| formula | symmetry | system | functional | NH2 adsorption energy (HSE06+D4) [eV] |
|---|---|---|---|---|
| MnFe15B32 | Cm | (010) surface | an ML model of the study of adsorption in HSE06+D4 (starting from r2SCAN's structures) | -1.0 |